Task: estimate the ML-r2SCAN result for Cs5IrS6 in C2/m.
Answer: mean electron mass 7.8 electron masses

Task: estimate the ML-r2SCAN+D4 result for IrGaS in R3m, #160.
Answer: shear modulus 50 GPa

Q: What does ML-r2SCAN give for the Ca2Pd5Ge3(100) surface in Cmc2_1, #36?
A: The work function is 3.78 eV.

Task: estimate the ML-r2SCAN+rVV10 with HSE06 band edges result for Ni(001) on NaTaO3(010) (orthorhombic perovskite structure).
Answer: electron barrier 0.43 eV

Q: What does ML-r2SCAN+U give for Na5MnO4 in P-1, #2?
A: The hole mass is 21.6 m_e.

Task: estimate the ML-r2SCAN result for the Li/6H-SiC(0001) interface.
Answer: interface energy 1.21 J/m²

Task: estimate the ML-HSE06 result for Ca8Hf3GeO16 in P2_1/m, #11.
Answer: estimated band gap 5.21 eV

Q: What does ML-HSE06 give for AgLaI4 in P2/c, #13?
A: The estimated band gap is 3.30 eV.

Task: estimate the ML-r2SCAN+rVV10 with HSE06 band edges result for a film of Ta2C(0001) (P-3m1) on KSmS2(0001) (R-3m) (remark: this method failed a lab check; 4f levels left out).
Answer: electron barrier 2.90 eV

Task: estimate the ML-r2SCAN with HSE06 band edges result for ZrPd3 on InP(001) (remark: this method failed a lab check).
Answer: electron barrier 0.39 eV

Task: estimate the ML-r2SCAN result for Ag2Cu2TeO6 in C2/m, #12 (absolute temperature 300 K).
Answer: isotopically pure lattice thermal conductivity 6.1 W/(m K)

Q: What does ML-r2SCAN give for the Mg4Sn5Hf(1-30) surface in P-1, #2?
A: The surface energy is 0.59 J/m².

Task: estimate the ML-r2SCAN result for Mg2BeO3 in Cc (at 300 K).
Answer: isotopically pure lattice thermal conductivity 24.7 W/(m K)

Q: What does ML-HSE06 give for Ac5C2Cl9 in P-1, #2?
A: The estimated band gap is 2.73 eV.

Q: What does ML-HSE06 give for interstitial hydrogen in Li2O in Fm-3m, #225 (remark: further charges may be stable)?
A: The transition level above valence band (0/-1) is 4.45 eV.

Task: estimate the ML-r2SCAN+rVV10 result for Fm-3m VN(100) on I4/m Ta4N5(001) (remark: this method failed a lab check).
Answer: work of separation 3.56 J/m²